# Machine-learning estimates for known or invented materials

According to ML-r²SCAN, HfMgGa (space group P-62m) has a permittivity at 633 nm (ε2) of 25.0.
According to ML-r²SCAN+U shifted to the HSE06 gap, ZnNi3O4 (space group R3m) has a direct absorption at 589 nm of 0.0 per μm.
According to ML-r²SCAN, Dy2Pd6P (space group C2/m) has a width of hyperbolic range of 0.000 eV.
According to ML-r²SCAN, Ag2GeO3 (space group C2/c) has a distance to the next conduction band of 2.63 eV.